Machine-learning estimates, not calculations

surrogate HSE06 gives Hf at a site normally held by Ga in the first coordination shell of the La-on-Ga substitution in beta-Ga2O3 [C2/m] a binding energy (positive if they attract) (Hf_Ga(+1) + La_Ga(0) → Hf_Ga–La_Ga(+1)) of 0.1 eV. ML-estimated HSE06 predicts that a vacancy of O next to interstitial K in monoclinic HfO2 has a binding energy (positive if they attract) (v_O(0) + K_i(+1) → v_O–K_i(+1)) of 0.66 eV. ML-estimated HSE06 predicts that the nearest-neighbour pair of the As_N substitutional defect and an interstitial Ni atom in wurtzite AlN (remark: shallow levels aren't counted) has an energy of the +1/0 transition below the conduction band bottom of 2.9 eV. ML-HSE06 predicts that Pt migration by the interstitial mechanism in InGaAs2 [P-4m2] (ordered zinc-blende, charge 0) has a migration barrier of 0.48 eV. surrogate r2SCAN predicts that P_N–V_N pair in rock-salt ZrN has a migration energy of 3.97 eV. surrogate HSE06 gives the H interstitial paired with Ga at a site normally held by Si at nearest-neighbour distance in alpha-quartz SiO2 (remark: shallow levels aren't counted) a 0/-2 level, VBM-referenced of 6.44 eV. surrogate r2SCAN predicts that Nb on C moving with a neighbouring V_C, q = 0 in SiC [P63mc] (4H) has a migration enthalpy of 4.98 eV. estimated HSE06 gives the Sr_Sc-H_i complex in bixbyite Sc2O3 (remark: shallow levels aren't counted) a transition level below conduction band (0/-2) of 1.66 eV. ML-predicted r2SCAN gives the interstitial Ba atom with charge +2 in zinc-blende GaP a hopping barrier for long-range diffusion of 1.35 eV. estimated HSE06 predicts that interstitial Be beside Mo at an In site in ZB InP has a binding energy of the pair in charge state +1 of 1.35 eV. surrogate HSE06 predicts that Ti occupying one Zr site and substitutional P on the O site on neighbouring sites in monoclinic ZrO2 (remark: shallow levels aren't counted) has a -1/-2 level relative to the VBM of 4.2 eV. ML-HSE06 gives the La_Al-K_i pair in α-Al2O3 a binding energy of the -1 complex of 0.72 eV. surrogate HSE06 gives an In atom at an interstitial site beside Si in place of one In atom in bixbyite In2O3 [Ia-3] a binding energy (positive if they attract) (between neutral defects) of 1.3 eV. ML-HSE06 gives one Ge atom in place of a host Hf atom and Mn on the Hf sublattice side by side in hafnon, HfSiO4 a reaction energy gain for Ge_Hf(0) + Mn_Hf(-2) → Ge_Hf–Mn_Hf(-2) of 0.17 eV. ML-predicted HSE06 gives the 1NN complex of the Si vacancy with the Be-on-Si substitution in diamond cubic Si [Fd-3m] a fixed-charge binding energy (q = 0) of 2.08 eV. ML-predicted HSE06 gives the first-neighbour pair formed by a single Co interstitial and Na at an interstitial site in h-BN [P63/mmc] (remark: shallow levels aren't counted) a transition level above valence band (+1/0) of 3.54 eV. ML-estimated HSE06 predicts that a single Cu atom replacing Zn next to an extra C atom between lattice sites in zincite (ZnO) has a binding energy (positive if they attract) (between neutral defects) of 0.94 eV. ML-estimated r2SCAN predicts that Pd in interstitial configuration carrying total charge +1 in AlAs [F-43m] (zinc-blende) has a hopping barrier for long-range diffusion of 0.41 eV. surrogate r2SCAN gives Ru in interstitial configuration with charge 0 in YOF [R-3m] (rhombohedral) a migration barrier of 1.77 eV. ML-estimated HSE06 predicts that the Re-on-Mo substitution paired with Nb substituting for Mo at nearest-neighbour distance in 2H-MoS2 [P63/mmc] (remark: shallow levels aren't counted) has a thermodynamic charge transition level (0/-1) from the valence band of 1.42 eV. ML-HSE06 predicts that substitutional lithium on the tungsten sublattice next to substitutional tellurium on the selenium sublattice in bulk 2H-WSe2 (remark: shallow levels aren't counted) has a 0/-1 level below the conduction band minimum of 1.07 eV. surrogate HSE06 predicts that substitutional As on the Ga sublattice next to Mo at a Ga site in zinc-blende GaAs (remark: shallow levels aren't counted) has a transition level below conduction band (+2/+1) of 1 eV. surrogate HSE06 gives a nearest-neighbor pair of Si on the Sb site and Nb in place of one Ga atom in cubic GaSb a binding energy (positive if they attract) (between neutral defects) of 0.01 eV. estimated HSE06 predicts that S substituting for O and a vacant N site on neighbouring sites in Si2N2O [Cmc21] (remark: shallow levels aren't counted) has a E(-1/-2) − E_VBM of 6.11 eV.